According to ML-r²SCAN+rVV10, the (1-10) surface plane of CuGe2K4Zn (P1) has a surface energy of 0.34 J/m².

According to ML-r²SCAN+U, Ca4Fe3MnO20Sn4Zn4 (Pmm2) has a formation energy of -2.11 eV per atom.

According to ML-r²SCAN, the (001) surface plane of MoNZr (P4/nmm) has a work function of 2.74 eV.

According to ML-r²SCAN+rVV10, tin ditelluride (SnTe2) (P2_1/c) (remark: without LO-TO splitting) has a highest zone-center phonon frequency of 193 cm⁻¹.

At the ML-r²SCAN+rVV10 level, the (010) surface plane of Al3Br3SSe2 (Pccn) shows a surface energy of 0.12 J/m².

According to ML-r²SCAN, Cr2Se4Tl (Fd-3m) has a plasma frequency of 1.72 eV.

At the ML-r²SCAN+rVV10 level, the (10-14) surface of NaCrO2 (R-3m) shows an ionization potential of 3.69 eV.

According to ML-DFT-LDA, the (121) surface plane of AuCu6O8 (Immm) has a work function of 5.91 eV.

At the ML-r²SCAN level, the NbPd3/Si (001) interface, with segregated As shows an interface energy of 0.06 J/m².

At the ML model of a dielectric-dependent hybrid + spin-orbit coupling level, β-Ga2O3/β-Al1.25Ga0.75O3 on β-Al0.75Ga1.25O3(−201) (remark: this method failed a lab check) shows an electron barrier from the first layer into the second of 1.07 eV.

According to ML-r²SCAN+rVV10, N16H14S4 (P-1) has a mean electron effective mass of 4.8 electron masses.

At the ML-r²SCAN level, Pt-doped Al at 550 K shows a free energy of segregation to grain boundaries of -0.57 eV.

At the ML-r²SCAN with HSE06's shift level, a-Ga25Ag19Se56 (at.%) (remark: a learned potential made the glass; this method failed a lab check) shows a predicted Tauc gap of 1.36 eV.

According to ML-r²SCAN+rVV10, the (001) surface plane of O8STe3 (P-1) has an ionization potential of 6.74 eV.

At the ML-r²SCAN level, Al2Cu2La (I4/mmm) shows a shear modulus of 41.2 GPa.

According to ML-HSE, amorphous Al44Mg34Si17Ti5 oxide (remark: a learned potential made the glass) has a predicted gap with tail states of 4.79 eV.